Surrogate-model predictions

Compound; Symmetry; Case; Theory; Result
c-BN; -; Ga-on-N substitution paired with an O-on-N substitution; ML-HSE06; complex binding energy (Fermi energy at the valence band edge, isolated defects minus complex) -1.15 eV
2H-WSe2; P63/mmc; Fe-on-W substitution paired with a Sr-on-W substitution; estimated HSE06; complex binding energy ((Fe(W)–Sr(W)) (q = -3) from Fe(W) (q = 0) + Sr(W) (q = -3), isolated defects minus complex) 0.24 eV
alpha-Ge; -; substitutional Bi paired with substitutional N; surrogate HSE06; complex binding energy ((Bi(Ge)–N(Ge)) (q = 0) from Bi(Ge) (q = +1) + N(Ge) (q = -1), isolated defects minus complex) 1.32 eV
bixbyite In2O3; Ia-3; Hf-on-In substitution paired with a Sn-on-In substitution; ML-estimated HSE06; complex binding energy ((Hf(In)–Sn(In)) (q = +2) from Hf(In) (q = +1) + Sn(In) (q = +1), isolated defects minus complex) -0.34 eV
monoclinic HfO2; P21/c; Si on Hf's site next to interstitial Hf; ML-estimated HSE06; complex binding energy ((Si(Hf)–Hf(i)) (q = +1) from Si(Hf) (q = 0) + Hf(i) (q = +1), isolated defects minus complex) 2.54 eV
alpha-Al2O3; R-3c; B on Al's site next to F on O's site; surrogate HSE06; complex binding energy ((B(Al)–F(O)) (q = -1) from B(Al) (q = -2) + F(O) (q = +1), isolated defects minus complex) 2.13 eV
4H-SiC; -; Al-on-C substitution paired with a vanadium-on-Si substitution; surrogate HSE06; complex binding energy ((Al(C)–vanadium(Si)) (q = -2) from Al(C) (q = -1) + vanadium(Si) (q = -1), isolated defects minus complex) -0.35 eV
tungstenite (WS2); P63/mmc; Se-on-S substitution paired with a W vacancy defect; ML-HSE06; complex binding energy ((Se(S)–Vac(W)) (q = -2) from Se(S) (q = 0) + Vac(W) (q = -2), isolated defects minus complex) 0.2 eV